Estimates for ideal, clean interfaces

- P63/mmc La(0001) on Fm-3m Rb2Se(111): surrogate r²SCAN+rVV10 (remark: this method failed a lab check: work of separation) work of separation 0.45 J/m^2
- cubic CuBr (110) covered by α-CdP₂ (100): surrogate r²SCAN+rVV10 work of separation 0.71 J/m^2
- orthorhombic PtGe (101) covered by rhombohedral LiPb (011̄2): surrogate r²SCAN+rVV10 work of separation 1.71 J/m^2
- orthorhombic Rb₂PtS₂ (001) covered by orthorhombic W₂C (101): surrogate r²SCAN+rVV10 (remark: this method failed a lab check: work of separation) work of separation 1.44 J/m^2
- chalcopyrite CuAlTe₂ (001) covered by cubic TaC (100): surrogate r²SCAN+rVV10 (remark: this method failed a lab check: work of separation) work of separation 0.62 J/m^2
- monoclinic Pb₂O₃ (100) covered by cubic CeO₂ (110): surrogate r²SCAN+rVV10 work of separation 1.56 J/m^2
- TiB (101) with a Na (110) overlayer: surrogate r²SCAN+rVV10 (remark: this method has passed no lab check, and failed one on pairs that react) work of separation 1.34 J/m^2
- tetragonal W₂B (001) covered by hexagonal Zr₅Al₃C (101̄0): surrogate r²SCAN+rVV10 work of separation 4.59 J/m^2